Fm-3m Al(100) grown on I-42d AgGaS2(101) / ML-r2SCAN+rVV10 (remark: this method failed a lab check) / work per unit area to separate the interface into two free surfaces 1.10 J m-2
Fm-3m ZrO2(110) on Fd-3m LiGa(111) / ML-r2SCAN+rVV10 (remark: this method failed a lab check) / work per unit area to separate the interface into two free surfaces 1.46 J m-2